Machine-learning estimates, not calculations

Pnnm CuSe2(101) on Im-3m K(110) / estimated r2SCAN+rVV10 / work per unit area to separate the interface into two free surfaces 1.42 J m⁻²
R-3m Sb(0001) on Cmcm ZrGe2(001) / estimated r2SCAN+rVV10 / work per unit area to separate the interface into two free surfaces 0.74 J m⁻²
Pm-3m RuAl(110) on P63/m Si3N4(11-20) / estimated r2SCAN+rVV10 (remark: this method failed a lab check: work of separation) / work per unit area to separate the interface into two free surfaces 3.16 J m⁻²
rhodium (110) (Fm3̄m)/alumina (100) (C2/m) interface / estimated r2SCAN+rVV10 (remark: this method failed a lab check: work of separation) / work per unit area to separate the interface into two free surfaces 0.98 J m⁻²